Estimates, from a fitted model

Columns: ML-estimated fundamental band gap [eV]; ML-estimated thermal conductivity [W/(m K)]; ML-estimated static dielectric constant; ML-estimated volume per atom [Å^3]; ML-estimated bulk modulus [gigapascals]
Sc3Ge5N9O: 3.3 8.5 15 12.21 166
Zn0.93Mg0.07O: 3.4 16.2 8 12.07 138
Cd0.3Hg2.7K2S8Sn2: 2.4 0.57 13 27.1 22.7
Tb4Ga6Ge3Mo3S24: 2.0 1.11 13 21.2 54
K4Zr3S14: 2.5 1.92 11 24.6 29.3
Ag2Sc0.1Bi1.9SiSe6: 1.0 0.333 39 25.2 40.6
Ba3Ga4O9: 4.5 3.03 12 16.19 79
Cs0.6K0.4SnI3: 1.5 0.296 23 43.6 13.3